Estimates for ideal, clean interfaces

| formula | functional | remark | work of separation [J/m²] |
|---|---|---|---|
| trigonal Ti₃O(0001)/body-centered cubic Mo(111) junction | ML-estimated r2SCAN+rVV10 | - | 4.81 |
| P63/mmc Zn(10-10) on P63mc BeO(0001)A | ML-estimated r2SCAN+rVV10 | this method failed a lab check: work of separation | 0.91 |
| Ca(111) on fluorite-type BaF₂(110) | ML-estimated r2SCAN+rVV10 | this method failed a lab check: a work of adhesion's change between two substrates | 0.62 |
| Tl(0001) on TiO₂(110) (rutile type) | ML-estimated r2SCAN+rVV10 | this method failed a lab check: a work of adhesion's change between two substrates | 0.83 |
| orthorhombic FeB(001)/cubic NaCl(100) junction | ML-estimated r2SCAN+rVV10 | this method failed a lab check: work of separation | 0.42 |
| P6/mmm NbAu2(10-10) on Ccce AuSn4(010) | ML-estimated r2SCAN+rVV10 | - | 2.75 |
| hexagonal LaGa₂(10-11)/hexagonal Nb₂GaC(0001) junction | ML-estimated r2SCAN+rVV10 | - | 3.16 |
| cubic SrPd₂(111)/monoclinic MoO₂(10-1) junction | ML-estimated r2SCAN+rVV10 | - | 1.9 |
| delafossite PtCoO₂(0001)/orthorhombic Ta₃S₂(010) junction | ML-estimated r2SCAN+rVV10 | - | 2.41 |
| cubic NiAl(110)/rhombohedral SmSI(0001) junction | ML-estimated r2SCAN+rVV10 | this method failed a lab check: work of separation | 0.26 |
| tetragonal Rb₂CaH₄(001)/rhombohedral GeSb₂Te₄(0001) junction | ML-estimated r2SCAN+rVV10 | - | 0.19 |
| Zr(0001) on orthorhombic perovskite-type NaTaO₃(010) | ML-estimated r2SCAN+rVV10 | this method failed a lab check: a work of adhesion's change between two substrates | 1.39 |
| cubic PbS(111)/rhombohedral TlBiS₂(10-11) junction | ML-estimated r2SCAN+rVV10 | - | 0.46 |
| monoclinic TiO(001)/tetragonal MoSi₂(110) junction | ML-estimated r2SCAN+rVV10 | - | 2.62 |
| cubic PdCu₃(110)/pyrochlore Gd₂Sn₂O₇(110) junction | ML-estimated r2SCAN+rVV10 | this method failed a lab check: work of separation | 1.45 |
| trigonal CaMg₂N₂(0001)/orthorhombic Li₂PdO₂(001) junction | ML-estimated r2SCAN+rVV10 | - | 0.93 |